These calculated values have been blurred a little, so none is exact

With approximate HSE06, we obtain for Si on Ga's site next to interstitial H in In0.5Ga0.5As, with In and Ga in alternate (001) planes (the real alloy is mostly random) a binding energy (positive if they attract) (Si_Ga(+1) + H_i(+1) + 2 e⁻ → Si_Ga–H_i(0)) of 0.66 eV.
With approximate HSE06, we obtain for Ga on Zn's site next to a vacancy of O in wurtzite ZnO a binding energy for Ga_Zn(+1) + v_O(+2) → Ga_Zn–v_O(+3) of -0.95 eV.